Estimates for ideal, clean interfaces

Fm-3m ThSe(100) on I-42d MgSiAs2(001); estimated r2SCAN+rVV10 (remark: this method failed a lab check: work of separation); ideal work of separation 1.23 J/m^2
Pm-3m ZrRh3(100) on Fd-3m Ge(100); estimated r2SCAN+rVV10 (remark: this method failed a lab check: work of separation); ideal work of separation 4.39 J/m^2
cubic Ba$_{2}$MgWO$_{6}$ (100)/orthorhombic SrHfO$_{3}$ (010); estimated r2SCAN+rVV10; ideal work of separation 2.87 J/m^2
cubic AcH$_{2}$ (111)/orthorhombic Cu$_{2}$SnTe$_{3}$ (010); estimated r2SCAN+rVV10; ideal work of separation 1.34 J/m^2
I4/mmm In(001) on P-3m1 SiTe2(01-11); estimated r2SCAN+rVV10; ideal work of separation 0.68 J/m^2
cubic Tl2PtCl6(100)/tetragonal ZnP2(001) interface; estimated r2SCAN+rVV10; ideal work of separation 0.42 J/m^2
Pm-3n Nb3Sn(110) on Fm-3m Ir(100); estimated r2SCAN+rVV10; ideal work of separation 5.94 J/m^2
tetragonal NbAs (101)/cubic LaPb$_{3}$ (111); estimated r2SCAN+rVV10; ideal work of separation 1.83 J/m^2
P63/mmc Mo2GaC(0001) on R-3m Th3N4(0001); estimated r2SCAN+rVV10 (remark: this method failed a lab check: work of separation); ideal work of separation 3.19 J/m^2
tetragonal Cu$_{2}$ZnSiTe$_{4}$ (103)/hexagonal InN (10-10); estimated r2SCAN+rVV10; ideal work of separation 0.99 J/m^2
orthorhombic CrB (111)/tetragonal AgGaS$_{2}$ (101); estimated r2SCAN+rVV10 (remark: this method failed a lab check: work of separation); ideal work of separation 1.41 J/m^2
orthorhombic YSi (001)/orthorhombic Pd$_{3}$S (001); estimated r2SCAN+rVV10; ideal work of separation 3.44 J/m^2